Predictions of a model fitted to DFT for real and hypothetical materials:

We ran ML-r2SCAN on Li2Mg6Zr3Ta9N20 in #12 and found that its daylight through a 10 nm film is 71.9 %.
We ran ML-r2SCAN on Hf3GeSi2O12 in #88 and found that its net moment is 0.000 μB per atom.
When a neutral O vacancy in Ni2ZnO3 in P-3m1 is calculated with ML-r2SCAN, the change of the net moment by a vacancy is -0.003 μB.
When Mg3Cu2Zn2P4 in #164 is calculated with ML-r2SCAN, the volume is 16.5 Å³ per atom.
When La4Sb2O9 in #165 is calculated with ML-DD-r2SCANH with spin-orbit coupling, the excess of the least direct gap over the band gap by DD-r2SCANH is 0.081 eV.
We ran ML-r2SCAN shifted to the HSE06 gap + SOC on AsF3 (arsenic trifluoride) in #129 and found that its Abbe number is 32.4.
When Cr2Rh3Ge3 in #47 is calculated with ML-r2SCAN, the elastic constant (C33) is 241 GPa.
We ran ML-r2SCAN on Sc3CrSiTe5 in #63 and found that its elastic constant (C66) is 30.0 GPa.